# Learned estimates of DFT results for materials that may not exist

Compound; Symmetry; Theory; Remark; Result
BeAu on Ge(110); -; ML-r2SCAN with HSE06 band edges; this method failed a lab check; Schottky barrier height for electrons 0.66 eV
K3Al2Co4Pt3S14; I-42d; ML-r²SCAN; without LO-TO splitting; highest-frequency Γ mode without LO–TO splitting 461 cm-1